Surrogate-model predictions for real and hypothetical materials.

## Bi3TaO7 (space group #63)
ML-r2SCAN meta-GGA results
shear modulus G: 65 GPa

## Mg8Tl3Ag9Bi4 (space group #12)
ML-r²SCAN+rVV10 results
shear modulus G: 18 GPa

## Rh4GaAl3 (space group Cmmm)
ML-r2SCAN meta-GGA results
shear modulus G: 104 GPa

## K2Al2V3F16 (space group #6)
ML-r²SCAN+U results
shear modulus G: 29 GPa

## AgAlTeS (space group Cc)
ML-r2SCAN meta-GGA results
shear modulus G: 19 GPa

## KZrSe2 (space group #166)
ML-r2SCAN meta-GGA results
shear modulus G: 30 GPa

## NiBi3 (space group #166)
ML-r2SCAN meta-GGA results
shear modulus G: 14 GPa

## LiAlO2 (space group P63/mmc)
ML-r²SCAN+U results
shear modulus G: 114 GPa

## Hf2CrSi2 (space group #127)
ML-r2SCAN meta-GGA results
shear modulus G: 107 GPa

## V8Co16Pd3Rh21 (space group #123)
ML-r2SCAN meta-GGA results
shear modulus G: 110 GPa

## Hf2Zr2VBiO3 (space group #160)
ML-DFT-LDA results
shear modulus G: 75 GPa

## BiRuO4 (space group #43)
ML-r2SCAN meta-GGA results
shear modulus G: 58 GPa